ML-r2SCAN with HSE06's shift gives glassy Te-Ge-Sb-W (22 at.% Ge, 19 at.% Sb and 16 at.% W, balance Te) (remark: a learned potential made the glass; this method failed a lab check) an estimated optical gap E<sub>opt</sub> from Tauc extrapolation of 0.8 eV.
ML-r²SCAN predicts that NaNbCd<sub>6</sub>SnO<sub>11</sub> in P1 has a m<sub>e</sub>* of 0.3 m_0.
ML-r2SCAN+rVV10 predicts that CoAl(110) on Si-ended Mo3Si(110) (A15 structure) (remark: this method failed a lab check) has an ideal work of separation of 3.6 J m-2.
ML-HSE predicts that CuHgO<sub>2</sub> in P4<sub>1</sub>2<sub>1</sub>2 has an estimated band gap E<sub>g</sub> of 2.6 eV.
ML-DD-RSH-CAM gives the point defect Zn<sub>i</sub> in Zn<sub>2</sub>SiO<sub>4</sub> in R-3 (remark: further charges may be stable) a (0/-) acceptor level above the valence band of 6.9 eV.
ML-GGA-PBEsol gives Si<sub>2</sub>Se in Pnma a formation energy of -0.1 eV/atom.
ML-r2SCAN with HSE06 band edges gives GaN(0001) contacted by Er<sub>2</sub>Pt (remark: this method failed a lab check; 4f levels left out) a Schottky barrier height for electrons of 0.9 eV.
ML-r2SCAN+rVV10 with HSE06 band edges gives InSe(0001) (P6<sub>3</sub>/mmc) with a CaSO<sub>4</sub>(010) (Cmcm) overlayer a VBO (CaSO<sub>4</sub> relative to InSe) of -2.9 eV.
ML-r²SCAN predicts that Pb<sub>2</sub>Bi<sub>2</sub>S<sub>5</sub> (0001) in P-3m1 has a VBM depth below vacuum of 6.4 eV.
ML-r2SCAN+rVV10 gives I4/m Ti5Se4(100) on P42/mnm TiO2(100) (remark: this method failed a lab check) an ideal work of separation of 0.9 J m-2.
ML-r²SCAN predicts that a dilute Ru solute in Pt in Fm-3m has a dissolution energy from the elemental solute of -0.1 eV.
an ML model of a learned potential predicts that amorphous As48Al34Sr18 oxide has a dens. of 3.6 g/cm3.